crystal  space group  theory  remark  result
Tb7RhBr12  R-3  ML-r2SCAN+rVV10 shifted to the HSE06 gap  -  refractive index for 589 nm light polarised parallel to the c-axis 2.1
non-crystalline SnInGeTe (atomic ratio Sn:In:Ge:Te = 9:9:28:54)  -  ML-r2SCAN+rVV10  a learned potential made the glass  average distance between bonded atoms 2.81 angstrom